These calculated values have been blurred a little, so none is exact

## zinc-blende ZnS, diffusion of interstitial molybdenum, q=0
approximate HSE06 results
remark: At the highest saddle the closed shell isn't the lowest electronic state; If the spin changes on the way, to 4 unpaired electrons, the barrier in r2SCAN could be as low as 0.73 eV; If the spin changes on the way, to 4 unpaired electrons, the barrier in HSE06 could be as low as 0.77 eV; If the spin changes on the way, to 2 unpaired electrons, the barrier in r2SCAN in the smaller cell could be as low as 1.20 eV
E_mig for 3D diffusion: 1.77 eV